At the ML-DFT-r2SCAN level, YIn2CoNi4 [Cmcm] shows a ferromagnetic stabilization energy relative to the lowest competing magnetic order of -9 meV per magnetic atom. According to ML-r²SCAN+U, monoclinic La$_2$Dy$_2$Cu$_2$TiO$_{10}$ [P2$_1$/c, no. 14] (remark: 4f moments left out) has a ferromagnetic stabilization energy relative to the lowest competing magnetic order of -82 meV per magnetic atom. According to ML-DFT-r2SCAN, V10Ga6N [P-31m] has a ferromagnetic stabilization energy relative to the lowest competing magnetic order of -19 meV per magnetic atom. At the ML-DFT-r2SCAN level, orthorhombic Th$_2$Fe$_3$Si$_4$ [Cmcm, no. 63] shows a ferromagnetic stabilization energy relative to the lowest competing magnetic order of -34 meV per magnetic atom. At the ML-r²SCANh level, trigonal Ca$_3$CoO$_4$ [P3m1, no. 156] shows a ferromagnetic stabilization energy relative to the lowest competing magnetic order of -8 meV per magnetic atom. According to ML-r²SCAN+U, CoWO3(SeO4) [Cm] has a ferromagnetic stabilization energy relative to the lowest competing magnetic order of -5 meV per magnetic atom. According to ML-r²SCAN+U, orthorhombic La$_6$Zn$_2$CoSn$_3$O$_{15}$ [Pmn2$_1$, no. 31] has a ferromagnetic stabilization energy relative to the lowest competing magnetic order of -9 meV per magnetic atom. At the ML-r²SCAN+rVV10 level, cubic UOsSb [F$\bar{4}$3m, no. 216] shows a ferromagnetic stabilization energy relative to the lowest competing magnetic order of 7 meV per magnetic atom.